Machine-learning estimates, not calculations

TiAl(101) on BaO(001) (rock salt structure) by ML-estimated r2SCAN+rVV10 (remark: this method failed a lab check: a work of adhesion's change between two substrates) => work of separation W_sep 1.12 J/m2
P6₃mc MoN(101̄0)/P4/mmm TiAl(001) stack by ML-estimated r2SCAN+rVV10 => work of separation W_sep 5.49 J/m2
P4₂/mnm ZnSb₂O₆(100)/F4̄3m LiZnN(110) stack by ML-estimated r2SCAN+rVV10 => work of separation W_sep 1.33 J/m2
Immm Ti₃B₄(001)/I4/mmm ZrAl₃(001) stack by ML-estimated r2SCAN+rVV10 => work of separation W_sep 2.78 J/m2
P6̄m2 MoP(101̄1)/Pnma Ir₃Si₄(100) stack by ML-estimated r2SCAN+rVV10 => work of separation W_sep 3.48 J/m2
P6/mmm ThNi2(0001) on Fm-3m GeTe(100) by ML-estimated r2SCAN+rVV10 (remark: this method failed a lab check: work of separation) => work of separation W_sep 2.79 J/m2
P4/nmm ZrS(001) on R32 Ni3Se2(11-20) by ML-estimated r2SCAN+rVV10 => work of separation W_sep 1.9 J/m2
Fm3̄m Mg₂Si(110)/P2₁/m HfS₃(001) stack by ML-estimated r2SCAN+rVV10 => work of separation W_sep 0.82 J/m2
Cmce CoGe₂(110)/Pm3̄m HoHg(100) stack by ML-estimated r2SCAN+rVV10 => work of separation W_sep 3.27 J/m2
I4/mmm Bi2O2Se(103) on Fdd2 Au2O3(110) by ML-estimated r2SCAN+rVV10 => work of separation W_sep 2.17 J/m2
P2₁/m Pt₆Si₅(001)/Im3̄m Na(110) stack by ML-estimated r2SCAN+rVV10 => work of separation W_sep 1.76 J/m2
Pnma BaCeO₃(010)/Pm3̄m PbTiO₃(100) stack by ML-estimated r2SCAN+rVV10 => work of separation W_sep 1.52 J/m2
Cmcm VB(111)/P6₃/mmc Ru(101̄1) stack by ML-estimated r2SCAN+rVV10 => work of separation W_sep 5.69 J/m2
Pnma LaRhO3(110) on R-3 MgPdF6(01-12) by ML-estimated r2SCAN+rVV10 => work of separation W_sep 2.58 J/m2
Pnma PtGe(101)/P4₂/mnm TiO₂(110) stack by ML-estimated r2SCAN+rVV10 (remark: this method failed a lab check: work of separation) => work of separation W_sep 0.69 J/m2
P63/mmc Ti(10-10) on P63/mmc Hf(0001) by ML-estimated r2SCAN+rVV10 => work of separation W_sep 4.06 J/m2